Within ML-r²SCAN+rVV10 with HSE06 band edges, the layered boron nitride-type BN (0001)–TiN (001) interface is found to have an n-type Schottky barrier of 1.5 eV.
Within ML-r²SCAN+rVV10 with HSE06 band edges, Al3Sc(111) on KCl(001) (rock salt structure) is found to have an n-type Schottky barrier of 2.6 eV.
Within ML-r²SCAN+rVV10 with HSE06 band edges, the CuAlO2 (01−12)–Pt3Sn (111) interface is found to have an n-type Schottky barrier of 2.0 eV.
the β-gallia-type Al2O3 (100)–Sb (0001) interface was studied in ML-r²SCAN+rVV10 with HSE06 band edges, where its n-type Schottky barrier equals 3.1 eV.